These calculated values have been blurred a little, so none is exact.

Result for vacancy-mediated tungsten diffusion on the nickel sublattice in orthorhombic nickel monosilicide, approximate r2SCAN level, migration energy along [0 1 0]: about 2.27 eV.
Evaluating the segregation energy per point defect for a Σ5(310) grain boundary in Cu with C in hole 1 and O for its roomy atom and its tight atom taken out with approximate r2SCAN (VASP, on a learned potential's structure, cutoff ev: 450, mesh ang: 32) gives -0.75 eV.
The predicted valence band step from the second layer to the first layer for the interface of In0.125Al0.625Ga0.25N with GaN, strained to GaN (10−10) (remark: this method failed a lab check: barrier for holes), using approximate HSE06 with spin–orbit coupling, is -0.27 eV.
Approximate r2SCAN+rVV10 predicts the ideal work of separation for a Sb (0001)/V-terminated V2AlC (0001) stack to be about 2.49 J/m².
In the approximate r2SCAN description of vacancy-mediated silver diffusion on the platinum sublattice in fcc platinum, the binding energy of the solute-vacancy pair (positive when bound) is 0.0 eV.
Q: What is the approximate r2SCAN migration barrier in all three dimensions for migration of the bromine interstitial in corundum aluminum(III) oxide (charge state +1)? A: 1.41 eV.
Using approximate r2SCAN, we find that the migration barrier in all three dimensions for migration of the silicon interstitial in zinc-blende ZnSe (charge state +2) is about 0.60 eV.
The approximate r2SCAN prediction for the segregation energy per point defect of a Σ9(221) grain boundary in Cu with C in hole 1 and C in hole 3 and C for its roomy atom and C for its tight atom is about -0.90 eV.
Approximate r2SCAN ΔE (substituting for Si in Si atomic layer 2, relative to the main interface site) for Bi substituting for Ge or Si at the Si/Si0.75Ge0.25(001) interface (1.66×10¹⁴ cm⁻²) (remark: the alloy is an ordered stand-in): 0.0 eV.
For the binding energy for neutral pair from neutral constituents (energy released on pairing) for Ga on Si's site next to vanadium (V, which isn't a vacancy) on Si's site in 4H-SiC (P63mc), the approximate HSE06 value is 1.54 eV.
The approximate PBE0 functional places the (0/2−) level relative to the valence band maximum for P on Si's site next to interstitial H in ZrSiO4 (I41/amd) at about 6.3 eV.
Applied to crystalline Ti3NbN4 on an Al2O3 substrate (remark: a learned potential made the glass), approximate r2SCAN gives the unrelaxed interfacial separation energy per unit area as about 1.23 J/m².
Our approximate r2SCAN estimate of the E_rel (lowest found at r = 4.71 Å, q = +2, zero at the nearest pair) for the P_Ge-Sb_Ge complex in diamond-cubic germanium (Fd-3m, no. 227) is -0.3 eV.
For reference, the approximate r2SCAN migration barrier in all three dimensions for migration of the fluorine interstitial in bcc molybdenum is about 0.2 eV.
